crystal & space group & case & theory & remark & result \\
\hline
CuAu(001)/cubic TaN(100) interface, fit 2 & - & - & ML-r2SCAN+rVV10 & this method failed a lab check & interfacial work of separation 2.46 J m-2 \\
MgF$_{2}$(110)/SiO$_{2}$(100) [I-42d] heterointerface & - & - & ML-r2SCAN+rVV10 with HSE06 band edges & - & band offset VBM(MgF$_{2}$) − VBM(SiO$_{2}$) -1.16 eV \\
I-42d CuAlSe2(101) on I-42d CaGeN2(100) & - & - & ML-r2SCAN+rVV10 with HSE06 band edges & - & band offset VBM(CuAlSe$_{2}$) − VBM(CaGeN$_{2}$) 0.94 eV \\
amorphous Al53Ni32Ge15 oxide & - & - & ML-r2SCAN+rVV10 & a learned potential made the glass & density 4.00 g/cm³ \\
In$_{0.25}$Al$_{0.75}$As$_{0.4375}$P$_{0.5625}$/GaAs$_{1-x}$P$_{x}$ (x = 0.375) heterojunction, coherently strained to (110)-oriented AlP & - & - & ML-HSE06+SOC & this method failed a lab check & band offset CBM(GaAs$_{0.625}$P$_{0.375}$) − CBM(In$_{0.25}$Al$_{0.75}$As$_{0.4375}$P$_{0.5625}$) 0.52 eV \\
melt-quenched amorphous Al$_{15}$Ga$_{6}$S$_{7}$Te$_{72}$ & - & - & an ML model of a learned potential & - & density 5.10 g/cm³ \\
tetragonal Sr$_{4}$Cr$_{3}$O$_{9}$ & No. 111 & - & ML-hybrid DFT (HSE06) & - & high-frequency dielectric constant ε$_{∞}$ 4.40 \\
tetragonal Ti$_{2}$Ir$_{9}$Ag & No. 123 & one iridium and one silver atom with their lattice sites swapped, charge: 0 & ML-DFT (r2SCAN) & - & E$_{f}$ (close antisite pair) -0.37 eV \\
InAlS3 & Cc & Al vacancy & ML-r2SCAN+rVV10 with HSE06 band edges & further charges may be stable & (0/-) defect level above the top of the valence band 1.21 eV \\
tetragonal Ca$_{3}$ZnF$_{8}$ & No. 139 & - & ML-DFT (r2SCAN) & - & electron effective mass 0.64 m₀ \\
monoclinic Ge$_{12}$Te$_{12}$As$_{7}$P$_{18}$ & No. 8 & - & ML-r2SCAN+rVV10 & without LO-TO splitting & highest phonon wavenumber at q = 0 (without LO–TO splitting) 421 1/cm \\
Pd3N & Pm-3m & Pd migration by the interstitial mechanism, charge: 1, path: the easiest & ML-HSE06 on a learned potential's paths & - & migration energy 0.60 eV \\